- Si3POs12 (space group C2/m): ML-r2SCAN, quasi-harmonic to first order αV/3 at room temperature (r2SCAN) 6.1 ppm/°C
- monolayer PtS2 on NbN(100): ML-r2SCAN+rVV10 with HSE06 band edges (remark: this method failed a lab check) n-SBH 0.89 eV
- SnO monolayer on a Pd(100) electrode: ML-r2SCAN+rVV10 with HSE06 band edges (remark: this method failed a lab check) n-SBH 2.08 eV
- Ca2GeS4 (space group Fd-3m), (110) surface: ML-r2SCAN+rVV10 surface formation energy 0.65 J m-2
- CuNbSe₂ (space group P6₃mc): ML-DFT-r2SCAN heat of formation -0.68 eV per atom
- junction between CaSnO₃ and CaGeO₃ on KTaO₃(001): an ML model of a dielectric-dependent hybrid+SOC (remark: this method failed a lab check) conduction band offset (second layer relative to the first layer) -0.78 eV
- Ga₂S₃(010) covered by Cu(111): ML-r2SCAN+rVV10 with HSE06 band edges (remark: this method failed a lab check) n-SBH 1.33 eV
- MgGaAlTe4 (space group I-4), at 300 K: ML-r2SCAN+rVV10 lattice thermal conductivity without isotope scattering 4.8 W m-1 K-1
- a-HfO₂–TcSi interface, interfacial oxygen 4.5 nm⁻²: ML-DFT-r2SCAN (remark: a learned potential made the glass) unrelaxed Wad 2.83 J m-2
- Sc2FeInTe5 (space group Cmc21): ML-r2SCAN+rVV10 predicted Eg 0.03 eV
- amorphous SiO₂–HfO₂ dielectric stack incorporating a layer of Ba–Cs–O with cation fractions of 50% Ba and 50% Cs: ML-DFT-r2SCAN (remark: a learned potential made the glass; this method failed a lab check; the HfO2 is largely crystalline) threshold voltage shift ΔVth -1.845 V
- amorphous Si83Sr17 oxynitride with 85% N: ML-r2SCAN with HSE06's shift (remark: a learned potential made the glass; this method failed a lab check) predicted Tauc gap 4.44 eV
- ZnIn₂Se₄ (space group P4̄2m): ML-r2SCAN+rVV10 electron effective mass 0.149 m0
- amorphous Te39Se61: ML-r2SCAN+rVV10 (remark: a learned potential made the glass) E_form 0.09 eV per atom
- amorphous Co55B15P4Ti26: ML-DFT-r2SCAN (remark: a learned potential made the glass) dens. 7.07 g/cc
- SrErCuS₃ (space group Cmcm), single Sr ↔ Er site swap, charge: 0: ML-DFT-r2SCAN E_f (close antisite pair) 1.60 eV
- Sr-terminated SrHfO₃(101) with a Sb(0001) overlayer: ML-r2SCAN+rVV10 (remark: this method failed a lab check) reversible work per unit area to separate the interface into two free surfaces 0.37 J m-2
- Hg₂(OH)OCl (space group P2₁/m): ML-HSE06+D3 heat of formation -0.62 eV per atom
- Sc(HCO₂)₃ (space group R3̄c): ML-r2SCAN+rVV10 electron effective mass 2.26 m0
- Y(0001) on KTaO3(110) (cubic perovskite structure): ML-r2SCAN+rVV10 with HSE06 band edges n-SBH -0.42 eV
- LaYSe₃ (space group P2₁/m): ML-r2SCAN+rVV10 modulus of rigidity 31.2 GPa
- Mg3Co2S5 (space group Pnn2): ML-HSEsol (remark: without LO-TO splitting) maximum zone-center phonon frequency (no LO-TO splitting) 370 cm⁻¹
- YNiPdIn (space group F4̄3m): ML-DFT-r2SCAN modulus of rigidity 36.8 GPa
- Sm₂O₃ (space group P3̄m1), 300 K: ML-DFT-r2SCAN lattice thermal conductivity without isotope scattering 5.9 W m-1 K-1
- K₂BaSi₃Ni₃O₁₃ (space group Ima2): ML-DFT-r2SCAN (remark: without LO-TO splitting) maximum zone-center phonon frequency (no LO-TO splitting) 1050 cm⁻¹
- LaScO3/NaSbO3 on SrSnO3(001): an ML model of a dielectric-dependent hybrid+SOC (remark: this method failed a lab check) valence band offset (first layer relative to the second layer) 0.46 eV
- amorphous SiAlYON (26.5 at.% Si, 8 at.% Al, 3.4 at.% Y, 45.9 at.% O and 16.1 at.% N): ML-DFT-r2SCAN (remark: a learned potential made the glass) E_form -2.47 eV per atom
- PtAlCrSe₄ (space group P3̄m1): ML-r2SCAN+rVV10 predicted Eg 0.00 eV
- amorphous silicon titanium yttrium oxide (Ti/(Si+Ti+Y) = 0.26, Y/(Si+Ti+Y) = 0.03): ML-DFT-r2SCAN (remark: a learned potential made the glass) E_form -2.97 eV per atom
- Ba₂PtGa₅ (space group Cmcm): ML-DFT-r2SCAN ωp 2.69 eV
- RhF₃(011̄2) covered by RuO₂(110): ML-r2SCAN+rVV10 with HSE06 band edges (remark: this method failed a lab check) n-SBH 1.58 eV
- K₃Ra₁₄La₇Mo₈O₄₇ (space group C2/c): ML-r2SCAN+U effective mass of holes 9.4 m0